# Values estimated by a neural network for possibly hypothetical materials

A (110) slab of F5La (space group I4/m) was studied in ML-r²SCAN+rVV10, where its surface energy σ equals 0.3 J m-2.

Within ML-r2SCAN meta-GGA, Ga3Ni12Ta (space group P4/mmm) is found to have a shear modulus G of 98 GPa.

Ge4Np5 (space group I4/m) was studied in ML-r2SCAN meta-GGA, where its intrinsic resistivity at 300 K equals 116 μΩ·cm.

A N atom occupying a P lattice site (N(P)) in CaIr2P2 (space group P3_221) (at the chemical potential limit most favorable to the defect) was studied in ML-r²SCAN with HSE06 band edges (remark: further charges may be stable), where its defect formation energy E^f for a mid-gap Fermi level equals 2.5 eV.